ML-DFT (r2SCAN) predicts that SiB2CS2 (space group R-3m) has an electronic permittivity of 6.64.
ML-DFT (r2SCAN) predicts that ZnY$_{2}$Se$_{4}$ (space group I-4, #82) has an electronic permittivity by r2SCAN of 7.30.
ML-r2SCAN and HSE06 gives cesium manganese fluoride (space group P6$_{3}$/mmc, #194) an electronic permittivity of 2.35.
ML-DFT (r2SCAN) gives Ca$_{2}$CdO$_{3}$ (space group I4/mmm, #139) an electronic permittivity by r2SCAN of 4.03.
ML-DFT (r2SCAN) predicts that Lu$_{2}$Co$_{2}$O$_{7}$ (space group Fd-3m, #227) has an electronic permittivity by r2SCAN of 10.5.
ML-hybrid DFT (HSE06) predicts that Sc$_{2}$Zr$_{2}$O$_{7}$ (space group Fd-3m, #227) has an electronic permittivity of 4.50.
ML-DFT (r2SCAN) predicts that RbAuPSeS$_{2}$ (space group P1, #1) has an electronic permittivity of 4.96.
ML-DFT (r2SCAN) predicts that Rb$_{2}$Ca$_{6}$Zr$_{3}$CdF$_{28}$ (space group P2$_{1}$, #4) has an electronic permittivity by r2SCAN of 2.21.
ML-HSE06, on the structure from r2SCAN+U gives V2Si2O7 (space group P-1) an electronic permittivity in HSE06 of 3.50.
ML-hybrid DFT (HSE06) predicts that K$_{4}$Sc$_{3}$In$_{3}$W$_{2}$O$_{17}$ (space group C2/m, #12) has an electronic permittivity of 3.54.
ML-DFT (r2SCAN) predicts that TaSc$_2$NaO$_6$ (space group P2$_1$/c, monoclinic) has an electronic permittivity by r2SCAN of 4.19.
ML-HSE06, on the structure from r2SCAN+U gives KLaMgO3 (space group C2/m) an electronic permittivity of 3.24.
ML-DFT (r2SCAN) gives Ca$_{3}$TlAs$_{2}$I$_{3}$Cl$_{6}$ (space group C2, #5) an electronic permittivity by r2SCAN of 4.08.
ML-hybrid DFT (HSE06) gives K8Pd4Br21Cl3 (space group P3m1) an electronic permittivity of 4.50.
ML-hybrid DFT (HSE06) gives Mn$_{7}$CrIn$_{8}$Mo$_{8}$O$_{32}$ (space group Imma, #74) an electronic permittivity of 4.85.
ML-hybrid DFT (HSE06) gives C$_{10}$H$_{16}$N$_{4}$O$_{7}$Zn (space group P-1, #2) an electronic permittivity of 2.69.